Compound; Space group; System; Theory; Result
Ag7Ge3O2; Cmmm; (010) surface; ML-RPBE; hydrogen adsorption energy calculated with the RPBE functional 0.03 eV
Mn4Fe3NiAs4; P4/nmm; (001) surface; ML-RPBE; CO adsorption energy (RPBE) -0.81 eV
Ho2In2Si3Ni8Mo5; P3m1, no. 156; (11-21)-oriented surface; an ML model of the study of adsorption in HSE06 (starting from r2SCAN+rVV10's structures); HSE06 adsorption energy of H -1.05 eV
Sc2Al4CoAg2; C2/m, no. 12; (101)-oriented surface; ML-RPBE; OH adsorption energy (RPBE) -1.50 eV
La3RhSn3; C2/m; (13-1) surface; ML-r²SCAN; r2SCAN-calculated hydrogen adsorption energy ΔE_H -0.71 eV
Ir2Ag3; R-3m, no. 166; (10-11)-oriented surface; ML-BEEF-vdW, on RPBE's structures; ΔE_CO* (BEEF-vdW) -1.45 eV
Fe5Al2; R-3m, no. 166; (0001)-oriented surface; ML-r²SCAN; NH3 adsorption energy using the regularized-restored SCAN (r²SCAN) functional -0.95 eV
Li6PbBi; P4/mmm; (111) surface; an ML model of the study of adsorption in HSE06+D4 (starting from r2SCAN's structures); adsorption energy of hydrogen from HSE06 with the D4 dispersion correction -0.09 eV